Neural-network predictions for materials that may not exist.

- orthorhombic O5Sc (Cmcm), O_Sc + Sc_O antisite pair, charge: 0: ML-r2SCAN+rVV10 ΔE for site exchange of a nearby atom pair 3.63 eV
- orthorhombic OSrTeZn (P212121), Zn_Te + Te_Zn antisite pair, charge: 0: ML-r2SCAN ΔE for site exchange of a nearby atom pair 4.44 eV
- tetragonal Ta3Ti (I4/mmm), Ta_Ti + Ti_Ta antisite pair, charge: 0: ML-r2SCAN ΔE for site exchange of a nearby atom pair -0.04 eV
- orthorhombic AlSe2Te4Y3 (Cmc21), Te_Y + Y_Te antisite pair, charge: 0: ML-r2SCAN+rVV10 ΔE for site exchange of a nearby atom pair 4.02 eV
- Tl2O2(CN2) (P-3m1), N and O on each other's sites, charge: 0: ML-r2SCAN ΔE for site exchange of a nearby atom pair 2.43 eV
- monoclinic LiOH·H2O (C2/m), Li_H + H_Li antisite pair, charge: 0: ML-r2SCAN ΔE for site exchange of a nearby atom pair 0.65 eV
- rhombohedral LaSbTe3 (R3m), Sb_La + La_Sb antisite pair, charge: 0: ML-r2SCAN+rVV10 ΔE for site exchange of a nearby atom pair -0.08 eV
- orthorhombic IrNi3O5 (Cmcm), Ni_Ir + Ir_Ni antisite pair, charge: 0: ML-r2SCAN+U ΔE for site exchange of a nearby atom pair 1.11 eV